## Be₄HfN₄ in P2/c, #13
ML-r2SCAN shifted to the HSE06 gap results
onset of direct absorption at 1 per μm: 3.8 eV

## Ag₂Se in Pn-3m, #224
ML-r2SCAN shifted to the HSE06 gap results
onset of direct absorption at 1 per μm: 2.1 eV

## GeF4 in P42/mnm
ML-r2SCAN+U+rVV10 shifted to the HSE06 gap results
onset of direct absorption at 1 per μm: 7.5 eV

## CsMnCrF₆ in Imma, #74
ML-r2SCAN+U shifted to the HSE06 gap results
onset of direct absorption at 1 per μm: 4.3 eV

## Ra3OSeTe in P21/m
ML-r2SCAN+rVV10 shifted to the HSE06 gap results
onset of direct absorption at 1 per μm: 2.7 eV

## HgAs2 in P-3m1
ML-r2SCAN+rVV10 shifted to the HSE06 gap results
onset of direct absorption at 1 per μm: 1.3 eV

## Cs₂AgClF₈ in Immm, #71
ML-r2SCAN shifted to the HSE06 gap results
onset of direct absorption at 1 per μm: 4.2 eV

## K₂YGaSi₄O₁₂ in C2/c, #15
ML-r2SCAN shifted to the HSE06 gap results
onset of direct absorption at 1 per μm: 7.0 eV

## Hf₂ThZrO₈ in P1, #1
ML-r2SCAN shifted to the HSE06 gap results
onset of direct absorption at 1 per μm: 6.1 eV

## CoF₂·2H₂O in P-1, #2
ML-r2SCAN+U shifted to the HSE06 gap results
onset of direct absorption at 1 per μm: 5.9 eV

## Bi5O7I in C2
ML-r2SCAN+rVV10 shifted to the HSE06 gap results
onset of direct absorption at 1 per μm: 3.7 eV

## Sn2SBr2 in R-3m
ML-r2SCAN+rVV10 shifted to the HSE06 gap results
onset of direct absorption at 1 per μm: 1.7 eV

## Ac₉Pr₃S₁₂N₄ in Pnma, #62
ML-r2SCAN shifted to the HSE06 gap results
onset of direct absorption at 1 per μm: 2.6 eV

## CsTl4KSb2 in P-6m2
ML-r2SCAN+rVV10 shifted to the HSE06 gap results
onset of direct absorption at 1 per μm: 0.8 eV

## Zn₂Ge₃O₈ in P6₃mc, #186
ML-r2SCAN shifted to the HSE06 gap results
onset of direct absorption at 1 per μm: 4.5 eV

## Na₂Rh₂TiO₆ in C2/m, #12
ML-r2SCAN shifted to the HSE06 gap results
onset of direct absorption at 1 per μm: 3.4 eV

## Rb₂W₃O₈(IO₃)₄ in P-1, #2
ML-r2SCAN shifted to the HSE06 gap with spin–orbit coupling results
onset of direct absorption at 1 per μm: 4.1 eV

## MgTeO₄ in C2/c, #15
ML-r2SCAN shifted to the HSE06 gap results
onset of direct absorption at 1 per μm: 4.2 eV

## Cs₃Sr₂Br₃Cl₄ in P31m, #157
ML-r2SCAN+rVV10 shifted to the HSE06 gap results
onset of direct absorption at 1 per μm: 6.0 eV

## Lu₁₁Y₅O₂₄ in P1, #1
ML-r2SCAN shifted to the HSE06 gap results
onset of direct absorption at 1 per μm: 5.5 eV

## C₁₆H₂₆O₂Se₂ in P-1, #2
ML-r2SCAN+rVV10 shifted to the HSE06 gap results
onset of direct absorption at 1 per μm: 4.1 eV

## BaTcO₃ in Imma, #74
ML-r2SCAN shifted to the HSE06 gap results
onset of direct absorption at 1 per μm: 2.9 eV

## SnMnO₄ in Cmmm, #65
ML-r2SCAN shifted to the HSE06 gap results
onset of direct absorption at 1 per μm: 2.9 eV

## SrTeP2Se4S4 in P-1
ML-r2SCAN shifted to the HSE06 gap results
onset of direct absorption at 1 per μm: 2.1 eV